Surrogate-model predictions

R-3m CdCl2(0001) on a P3121 Te(10-10) substrate by surrogate r²SCAN+rVV10 -> work of separation W_sep 0.2 J m⁻²
I4/mmm TiAl3(101) on a P-6m2 MoP(0001) substrate by surrogate r²SCAN+rVV10 -> work of separation W_sep 4.3 J m⁻²
P-3m1 PdTe2(0001) on a P-3m1 CaMg2N2(0001) substrate by surrogate r²SCAN+rVV10 (remark: this method failed a lab check: work of separation) -> work of separation W_sep 0.8 J m⁻²
P4/mbm Nb3B2(110) on a C2/c Lu2SiO5(20-1) substrate by surrogate r²SCAN+rVV10 (remark: this method failed a lab check: work of separation) -> work of separation W_sep 1.8 J m⁻²